Machine-learning estimates, not calculations

| crystal | method | remark | work of separation [J m⁻²] |
|---|---|---|---|
| Ta2GaC(0001) (P63/mmc) on a CuAlTe2(103) (I-42d) substrate | ML-r2SCAN+rVV10 | this method failed a lab check: work of separation | 2.6 |
| Ti3Se4(10-10) (P63/m) on a ZrO2(110) (Fm-3m) substrate | ML-r2SCAN+rVV10 | this method failed a lab check: work of separation | 1.8 |
| R-3 ScCl3(0001) on P42/nmc ZrO2(101) | ML-r2SCAN+rVV10 | - | 0.3 |
| MgCu2(111) (Fd-3m) on a RuGa2(010) (Fddd) substrate | ML-r2SCAN+rVV10 | this method failed a lab check: work of separation | 3.5 |
| Fm-3m K2PdCl6(110) on Pm-3m CsCl(110) | ML-r2SCAN+rVV10 | - | 0.2 |
| Cmcm ZrSi2(010) on Pm-3m TmAu(110) | ML-r2SCAN+rVV10 | - | 2.9 |
| Ag(110) (Fm-3m) on a HfO2(010) (Pbca) substrate | ML-r2SCAN+rVV10 | this method failed a lab check: work of separation | 0.9 |
| CaO(100) (Fm-3m) on a LaNbO4(110) (C2/c) substrate | ML-r2SCAN+rVV10 | - | 0.8 |
| MoN(11-20) (P63mc) on a Pd2B(101) (Pnnm) substrate | ML-r2SCAN+rVV10 | - | 3.5 |
| Ru(0001)/ReO3(110) | ML-r2SCAN+rVV10 | this method has passed no lab check, and failed one on pairs that react | 1.3 |
| R-3m SnSb2Te4(0001) on P-3m1 CaZn2As2(0001) | ML-r2SCAN+rVV10 | - | 0.5 |
| Pm-3m ScAl3(110) on Fd-3m Bi2Ru2O7(110) | ML-r2SCAN+rVV10 | - | 4.1 |